Approximate values from a learned model for possibly hypothetical materials (not first-principles results).

With ML-r2SCAN+rVV10, we obtain for the triclinic BePtI$_4$(001) surface (space group P$\bar{1}$) an ionization potential of 6.0 eV. With ML-r2SCAN+rVV10, we obtain for In(101) on YAlO3(010) (orthorhombic perovskite structure) (remark: this method failed a lab check) a work of separation of 1.4 J/m2.